Wherever a method is named below, the value is a machine-learned estimate of what it would give, not a calculation or measurement. Some random noise has been added.

The ML-predicted HSE06 data give the total binding energy (energy released on assembling the neutral cluster from isolated neutral defects) for the P2V complex in germanium as 2.67 eV.
In this work, the neutral binding energy (referenced to the two isolated neutral defects, positive if pairing is favoured) for Y on a host lattice site with Cr at a site normally held by Si as its nearest neighbour in silicon at the ML-predicted HSE06 level is 2.5 eV.
According to ML-predicted HSE06, the defect-pair binding energy for the Pd interstitial and one Ru atom in an interstitial position in adjacent positions in the silicon lattice (remark: all defects neutral) equals 1.1 eV.
Density functional theory with ML-predicted HSE06 puts the binding energy for a pair of adjacent defects in monoclinic ZrO2 comprising Pd occupying one Zr site and the P-on-O substitution (remark: all defects neutral) at 4.10 eV.
Q: What is the ML-predicted HSE06 binding energy (cost of moving the two defects far apart, all species neutral) for the V_Ti defect in the first coordination shell of one Si atom in place of a host Ti atom in anatase TiO2? A: 0.4 eV.
ML-predicted HSE06 | substitutional O on the Si site adjacent to Zn substituting for Si in SiGe (F-43m) | pairing energy (isolated neutral defects minus neutral pair, positive if bound) | 1.2 eV
The defect-defect binding energy obtained with ML-predicted HSE06 for a single F interstitial adjacent to one Zr atom in an interstitial position in rutile TiO2 (remark: all defects neutral) is about 4.0 eV.
[ML-predicted HSE06] The pairwise binding energy for the 1NN complex of the F interstitial with the Cu interstitial in SiGe, ordered as zinc blende (the real alloy is random) (remark: all defects neutral) is 0.8 eV.
The ML-predicted r2SCAN functional places the segregation energy per atom (most stable interface position minus a position inside the semiconductor) for the S_i defect placed at the Mo3Ge-on-Si(110) interface (remark: an idealized interface) at about -1.8 eV.
